Learned estimates of DFT results for possibly hypothetical materials (not first-principles results).

We ran ML-r2SCAN on RhZn11Pt4 in P4/mmm and found that its elastic shear modulus is 55 GPa.
When Al7ScBi24O48 in Cm is calculated with ML-r²SCANh, the enthalpy of formation is -1.73 eV atom⁻¹.